{"compound": "SrAsF7", "space_group": "P2_1/c", "method": "ML-r2SCAN + SOC", "spin-splitting coefficient αVB [eV Å]": 0.0000}